Estimates, from a fitted model

Each compound, then its ML-estimated energy gap [eV]
PbSe8W2 | 1.30
In0.53Fe1.47O3 [C2/m, No. 12] | 1.93
AsBiLi6S6 | 2.20
ZnS0.96Te0.04 | 3.43
CdCeGa2S6 | 2.32
Ca0.02Sr1.98PtO8H8 | 3.06
Al0.55Ga0.45P | 2.39
CsS3Ag5 | 1.26